formula  symmetry  system  functional  formation energy [eV]
Ru₂WO₉  Pnma  point defect V_O⁰, O-rich regime  ML-r2SCAN meta-GGA  1.07